Surrogate-model predictions (not calculations).

ML-r2SCAN+rVV10 with HSE06 band edges run on P63mc AlN(10-10) on Pa-3 CoS2(100) finished: valence band step from CoS2 to AlN = -1.11 eV
ML-r2SCAN+rVV10 with HSE06 band edges run on Bi2Te3(0001) on a MgTe(10-10) substrate finished: valence band step from MgTe to Bi2Te3 = 0.22 eV
ML-r2SCAN+rVV10 with HSE06 band edges run on K3As(0001) on a SnSe2(0001) substrate finished: valence band step from SnSe2 to K3As = 0.79 eV
ML-r2SCAN+rVV10 with HSE06 band edges run on BaS(100) on a rhombohedral LaAlO3(0001) substrate finished: valence band step from LaAlO3 to BaS = 2.20 eV
ML-r2SCAN+rVV10 with HSE06 band edges run on Tb2O2Te(101) on a 4H SiC(0001)B substrate, fit 2 (remark: 4f levels left out) finished: valence band step from SiC to Tb2O2Te = 0.17 eV
ML-r2SCAN+rVV10 with HSE06 band edges run on GaSb(100) on an Ag2BaSnSe4(010) substrate finished: valence band step from Ag2BaSnSe4 to GaSb = 0.07 eV
ML-r2SCAN+rVV10 with HSE06 band edges run on ZnV2O6(001) on a ZnAs(001) substrate finished: valence band step from ZnAs to ZnV2O6 = -2.81 eV
ML-r2SCAN+rVV10 with HSE06 band edges run on Fd-3m Si(110) on Ia-3 La2O3(110) finished: valence band step from La2O3 to Si = 3.04 eV